Estimated by a model fitted to DFT

Q: What does estimated r2SCAN+rVV10 give for Ru (10-10) on a PdHg (110) substrate?
A: The ideal work of separation is 3.04 J m⁻².

Task: estimate the estimated r2SCAN+rVV10 result for NbP (001) on a PbBrF (001) substrate (remark: this method failed a lab check: work of separation).
Answer: ideal work of separation 1.46 J m⁻²

Q: What does estimated r2SCAN+rVV10 give for NiSi2 (110) on a SiC2N4 (110) substrate (remark: this method failed a lab check: work of separation)?
A: The ideal work of separation is 0.55 J m⁻².

Task: estimate the estimated r2SCAN+rVV10 result for Pnma SrHfO3(010) on Fm-3m SrO(100).
Answer: ideal work of separation 1.16 J m⁻²